Surrogate-model predictions

Formula	Symmetry	System	Method	Result
monoclinic ZrO2	-	Ti substituting for Zr with the Mn interstitial as its nearest neighbour	surrogate HSE06	binding energy for Ti_Zr(0) + Mn_i(+1) → Ti_Zr–Mn_i(+1) 0.56 eV
bulk 2H-MoS2	-	single Cu atom replacing Mo immediately neighbouring the Ag-on-Mo substitution	ML-HSE06	binding energy (positive if they attract) (Ag_Mo(0) + Cu_Mo(0) → Ag_Mo–Cu_Mo(0)) 0.9 eV
monoclinic HfO2	-	first-neighbour pair formed by the K_i defect and the F_i defect	estimated HSE06	binding energy (positive if they attract) (Fermi level at the host's own trapped hole's level) 0.01 eV
α-quartz SiO2	-	Al on the Si site paired with Ca at a Si site	ML-predicted HSE06	defect-pair binding energy for Al_Si(0) + Ca_Si(0) → Al_Si–Ca_Si(0) 1.92 eV
4H-SiC	P63mc	V_Si-Cu_i pair	surrogate HSE06	binding energy of the pair in charge state 0 3 eV
silicon	-	P on Si's site next to interstitial Si	estimated HSE06	pair binding energy (P_Si(+1) + Si_i(-1) + e⁻ → P_Si–Si_i(-1)) 1.51 eV
wurtzite GaN	-	complex of Fe at a site normally held by Ga and the Mn_Ga substitutional defect at nearest-neighbour separation	ML-predicted HSE06	binding energy for E_F pinned at the valence band's top 0.06 eV
fluorite CaF2	-	Y_Ca substitution next to a Li interstitial	ML-estimated HSE06	binding energy associated with Y_Ca(+1) + Li_i(+1) → Y_Ca–Li_i(+2) -0.43 eV